BaGa2Al2 (space group P4/nmm) by ML-r2SCAN → estimated E_gap 0.0 eV
Ag2MgLa6 (space group Immm, orthorhombic) by ML-r2SCAN → estimated E_gap 0.0 eV
ordered Ba0.625Sr0.125Ca0.25 (space group Pmc21, orthorhombic) by ML-r2SCAN → estimated E_gap 0.0 eV
MgLi5NaTe4 (space group Pm, monoclinic) by ML-r2SCAN → estimated E_gap 3.0 eV
Bi2As3Pd15 (space group Pm-3m, cubic) by ML-r2SCAN → estimated E_gap 0.0 eV
Zr3SrN4 (space group R-3m, rhombohedral) by ML-r2SCAN → estimated E_gap 0.0 eV
Th4NiN3 (space group Cmcm, orthorhombic) by ML-r2SCAN → estimated E_gap 0.0 eV
Mn3Sc3Ge2Si (space group P-62m, hexagonal) by ML-r2SCAN → estimated E_gap 0.0 eV